Machine-learning estimates, not calculations

With surrogate HSE06, we obtain for the nearest-neighbour configuration of La substituting for Hf and F at a site normally held by O in monoclinic HfO2 (P21/c) a binding energy for E_F pinned at the host's own trapped hole's level of 0.08 eV.
Calculations on a Cu_Al substitution beside Cd in place of one Al atom in alpha-Al2O3 with ML-HSE06 yield a binding energy (positive if they attract) (Cd_Al(-1) + Cu_Al(-2) → Cd_Al–Cu_Al(-3)) of -0.73 eV.
Calculations on the Bi_Si-Mg_Si pair in 4H-SiC (P63mc) with ML-predicted HSE06 yield a binding energy (positive if they attract) (Bi_Si(+1) + Mg_Si(-1) → Bi_Si–Mg_Si(0)) of 0.61 eV.